Properties predicted by machine learning for possibly hypothetical materials (not first-principles results):

RaAg2SiSe4 in I222 was studied in ML-r2SCAN+rVV10, where its effective mass of a hole (m*h) equals 0.4 m_e. Ca2PbO3 in P-3m1 was studied in ML-r2SCAN+rVV10, averaged at 300 K, where its ⟨mh*⟩ equals 0.8 m_e. Rb2Ag2ThSe4 in C2/m was studied in ML-r2SCAN+rVV10, where its effective mass of a hole (m*h) equals 0.9 m_e. Within ML-r2SCAN+U, MgCrNbO5 in C2/c is found to have an effective mass of a hole (m*h) of 5 m_e. GeTeSe in I4_1/a was studied in ML-r2SCAN+rVV10, where its effective mass of a hole (m*h) equals 1.3 m_e. Within ML-r2SCAN meta-GGA, La2O2(SO4) in C2/c is found to have an effective mass of a hole (m*h) of 3.2 m_e. Within ML-r2SCAN+rVV10, Cs2PdBr6 in Fm-3m is found to have an effective mass of a hole (m*h) of 2.0 m_e. Within ML-r2SCAN+rVV10, AuCl5 in P-1 is found to have an effective mass of a hole (m*h) of 2.8 m_e.